BaCaBe2Ge2 (barium calcium beryllium germanide) (P-6m2) | ML-r2SCAN meta-GGA | G-modulus: 43 GPa
LiAgMnPSe4 (I-4) | ML-r2SCAN+rVV10 | G-modulus: 11 GPa
Zr2Si3Zn (P4mm) | ML-r2SCAN meta-GGA | G-modulus: 84 GPa
W2Ni28Cr6ZnHf (I4/mmm) | ML-r2SCAN meta-GGA | G-modulus: 104 GPa
AlGa4LuSm2O12 (Ibca) | ML-r2SCAN meta-GGA | G-modulus: 83 GPa
Sn2Al2SrSbSe7 (P21/m) | ML-r2SCAN+rVV10 | G-modulus: 15 GPa
Sc3BO2 (P63/mmc) | ML-r2SCAN meta-GGA | G-modulus: 97 GPa
V3Ge2Se10 (R3m) | ML-r2SCAN+rVV10 | G-modulus: 21 GPa
Pd2Ga3ZnZr3Y2 (P21) | ML-r2SCAN meta-GGA | G-modulus: 47 GPa
Fr2Hg3Ge5S13 (Pc) | ML-r2SCAN+rVV10 | G-modulus: 12 GPa
SnOs2Zr3YBaS (P4/nmm) | ML-r2SCAN meta-GGA | G-modulus: 47 GPa
ScHf4C5 (R-3m) | ML-r2SCAN meta-GGA | G-modulus: 170 GPa
CsRu2P2 (cesium ruthenium phosphide) (I4/mmm) | ML-r2SCAN meta-GGA | G-modulus: 35 GPa
Ag3GeTe4 (I-42m) | ML-r2SCAN+D4 | G-modulus: 9 GPa
Zr3Sc21N16 (zirconium scandium nitride) (Pnma) | ML-r2SCAN meta-GGA | G-modulus: 105 GPa
V3Mo2Ru (P4/nmm) | ML-DFT (PBEsol) | G-modulus: 103 GPa
Tl2F5 (thallium fluoride) (C2/c) | ML-r2SCAN meta-GGA | G-modulus: 23 GPa
InAsTeSe2 (R3m) | ML-r2SCAN meta-GGA | G-modulus: 14 GPa
GeSi8C9 (Imm2) | ML-r2SCAN meta-GGA | G-modulus: 200 GPa
Pd4Co4Zn2Sc3Hf3 (P63/mmc) | ML-r2SCAN meta-GGA | G-modulus: 48 GPa
BaGe7N10 (Pc) | ML-r2SCAN meta-GGA | G-modulus: 72 GPa
ZnInS2 (zinc indium sulfide) (I-42d) | ML-r2SCAN meta-GGA | G-modulus: 18 GPa
La4TiAu3 intermetallic (P63/mmc) | ML-r2SCAN meta-GGA | G-modulus: 15 GPa
BiTiO3Br (C2/m) | ML-r2SCAN+rVV10 | G-modulus: 31 GPa